Surrogate-model predictions for known or invented materials.

ML-r2SCAN+rVV10 run on glassy Ga–Te (35 at.% Ga and 65 at.% Te) (remark: a learned potential made the glass) finished: mass density (ρ) = 5.4 g/cm3
ML-r2SCAN+rVV10 run on glassy La-Si-Hf-O-N (cation ratio La:Si:Hf = 62:32:6, N/(N+O) = 0.21) (remark: a learned potential made the glass) finished: mass density (ρ) = 5.6 g/cm3
ML-r2SCAN+rVV10 run on glassy In–Ge–Se–S (19 at.% In, 21 at.% Ge, 30 at.% Se and 30 at.% S) (remark: a learned potential made the glass) finished: mass density (ρ) = 4.4 g/cm3
ML-r2SCAN+rVV10 run on glassy HfLaSiAlOx (Hf:La:Si:Al = 80:8:9:3) (remark: a learned potential made the glass) finished: mass density (ρ) = 8.4 g/cm3